Estimates, from a fitted model

Table. ML-estimated volume per atom [Å³].
LiPrMgTeO6: 11.6
BaYb2MgO5: 13.6
potassium ruthenium oxide K2RuO3: 16.5
Ni2Ba2IF7: 16.7
RbH5C5: 11.8
cubic lanthanum yttrium oxide La3YO (#221): 28
Ag0.95Pd0.05: 16.9
CrIO: 20
Nb0.6596Co0.3104Sb2: 22
lithium nickel oxide Li7NiO4: 9.0
nickel molybdenum phosphide NiMo2P4: 14.3
Y2SrSi2O7F2: 12.8
rubidium gadolinium chloride RbGdCl4: 29
calcium magnesium tantalum nitride Ca3Mg6Ta3N11: 12.7
K3.8Rb0.2Ti3Cu9 intermetallic: 23
Rb3Mo2 intermetallic: 47